Surrogate-model predictions

[estimated hybrid DFT (HSE06)] quartz (SiO₂) in P3₂21, No. 154, Ba–Ge defect pair (Ba(Si)–Ge(Si)) (remark: shallow levels aren't counted): charge-state transition level (+2/+1) referenced to the VBM = 0.46 eV
[estimated hybrid DFT (HSE06)] B1 MgO, N–K defect pair (N(O)–Kᵢ) (remark: shallow levels aren't counted): charge-state transition level (+4/+2) referenced to the VBM = 0.07 eV
[ML-estimated hybrid DFT (HSE06)] α-SnO, In–Na defect pair (In(Sn)–Na(Sn)) (remark: shallow levels aren't counted): charge-state transition level (-1/-2) referenced to the VBM = 0.27 eV
[ML-estimated hybrid DFT (HSE06)] beta-Si₃N₄, K–Lu defect pair (K(Si)–Lu(Si)) (remark: shallow levels aren't counted): charge-state transition level (-2/-3) referenced to the VBM = 2.98 eV